Machine-learning estimates, not calculations

We ran ML-estimated r²SCAN+rVV10 on hexagonal Zr₅Al₃C(101̄0) deposited on cubic ZnSe(110) (remark: this method failed a lab check: work of separation) and found that its ideal work of separation (W_sep) is 1.65 J/m². When hexagonal LiPd(101̄0) deposited on rhombohedral RbTmO₂(101̄4) is calculated with ML-estimated r²SCAN+rVV10 (remark: this method failed a lab check: work of separation), the ideal work of separation (W_sep) is 0.97 J/m². When hexagonal Re(101̄0) deposited on antifluorite Rh₂P(100) is calculated with ML-estimated r²SCAN+rVV10, the ideal work of separation (W_sep) is 5.51 J/m². When B2 VTc(111) deposited on tetragonal CuAl₂(101) is calculated with ML-estimated r²SCAN+rVV10, the ideal work of separation (W_sep) is 4.45 J/m². When rock-salt PaN(111) deposited on cubic LaPb₃(111) is calculated with ML-estimated r²SCAN+rVV10, the ideal work of separation (W_sep) is 2.34 J/m². We ran ML-estimated r²SCAN+rVV10 on tetragonal Ta₂Si(101) deposited on orthorhombic Mo₂C(010) and found that its ideal work of separation (W_sep) is 4.87 J/m². When I4/mcm Ta2Si(211) on Pnnm RuAs2(101) is calculated with ML-estimated r²SCAN+rVV10 (remark: this method failed a lab check: work of separation), the ideal work of separation (W_sep) is 3.32 J/m². We ran ML-estimated r²SCAN+rVV10 on tetragonal Y₂BiO₂(001) deposited on cubic GaAs(100) (remark: this method failed a lab check: work of separation) and found that its ideal work of separation (W_sep) is 2.08 J/m². When cubic LaB₆(111) deposited on trigonal HfSe₂(0001) is calculated with ML-estimated r²SCAN+rVV10 (remark: this method failed a lab check: work of separation), the ideal work of separation (W_sep) is 0.45 J/m². We ran ML-estimated r²SCAN+rVV10 on N-terminated Ti₃AlN(001) covered by Ce(001) (remark: this method has passed no lab check, and failed one on pairs that react) and found that its separation work is 2.32 J/m². We ran ML-estimated r²SCAN+rVV10 on Pnma Co2Si(001) on I4/mmm Gd2BiO2(101) and found that its ideal work of separation (W_sep) is 1.76 J/m². When fcc Al(100) deposited on cubic ScNiBi(100) is calculated with ML-estimated r²SCAN+rVV10 (remark: this method failed a lab check: work of separation), the ideal work of separation (W_sep) is 2.3 J/m². We ran ML-estimated r²SCAN+rVV10 on B2 TbMg(110) deposited on CsCl-type NdCd(100) and found that its ideal work of separation (W_sep) is 1.84 J/m². We ran ML-estimated r²SCAN+rVV10 on hexagonal TaS₂(0001) deposited on rhombohedral Pt₃Te₄(0001) and found that its ideal work of separation (W_sep) is 0.43 J/m². When rhombohedral ZnSnF₆(011̄2) deposited on hexagonal AlN(112̄0) is calculated with ML-estimated r²SCAN+rVV10, the ideal work of separation (W_sep) is 2.41 J/m². When Im-3m W(111) on P42/mnm RuO2(100) is calculated with ML-estimated r²SCAN+rVV10, the ideal work of separation (W_sep) is 4.4 J/m².